Properties predicted by machine learning for real and hypothetical materials (not calculations)

compound & symmetry & functional & result \\
\hline
MgTi2O5 & Pnma, orthorhombic & ML-r2SCAN & average phonon wavenumber 399 cm^-1 \\
Ti4AgGa11 & P4mm, tetragonal & ML-r2SCAN & rms band velocity at the Fermi level 5.06 ×10⁵ m/s \\